Predictions of a model fitted to DFT (not calculations).

[ML-r²SCAN+rVV10 with HSE06 band edges] orthorhombic AlTaO4(010) on top of hexagonal WSe2(0001): hole barrier from the film into the substrate = -2.36 eV
[ML-HSE06 + spin-orbit coupling] In0.1875Al0.125Ga0.6875As0.9375P0.0625/AlP0.625As0.375 interface (substrate: GaAs(001)) (remark: this method failed a lab check): hole barrier from the first layer into the second layer = 0.74 eV
[ML-r²SCAN+rVV10] Mo(100)/1L MoSi2N4 junction: unrelaxed interfacial cleavage energy = 1.06 J/m^2
[ML-DFT-r2SCAN] PtGe2 on diamond(110): interfacial energy γ = 4.08 J/m^2
[ML-r²SCAN with HSE06 band edges] O2Zr (Pbca), Cr-for-Zr substitution (Cr_Zr) (remark: further charges may be stable): (0/−) level relative to the valence band maximum = 2.03 eV
[ML-r²SCAN+rVV10] NbRb3S4 (Pnma): hole effective mass = 3.9 mₑ
[ML-DFT-r2SCAN] Ga3RuZr2 (I4_132), (100) slab: electron work function = 3.95 eV
[ML-r²SCAN and HSE06] Ca2Ta2Cd3GeO14 (P21/m): static dielectric constant κ = 21.5
[ML-RPBE] Cu6Ni2P6Si2Sr (P4/mmm), (001) slab: CO adsorption energy using the revised PBE functional of Hammer, Hansen and Nørskov = -0.43 eV
[ML-DFT-r2SCAN] Nb2P (Pnma), (100) slab: electron work function = 4.21 eV
[ML-r²SCAN+rVV10] Sr3Ca9Te2S10 (Pc): hole effective mass = 0.79 mₑ
[ML-DFT-HSE06] CsNa2RbS2 (P4mm), (100) slab, from the bulk band edges: ionization energy = 3.99 eV
[ML-r²SCAN+U and HSE06] Ag2Ba3Cu2O12S3 (P-1): ion-clamped dielectric constant = 3.20
[ML-DFT-r2SCAN] CeMg4Rh (Cmcm): ΔH_f = -0.31 eV atom⁻¹
[ML-r²SCAN+rVV10] amorphous Ti43Si43Al14 oxynitride with 72% N (remark: a learned potential made the glass): per-atom formation energy = -1.79 eV atom⁻¹
[ML-r²SCAN, from the Fermi surface] InSc4Te (P-3m1): mean intraband plasma frequency = 2.12 eV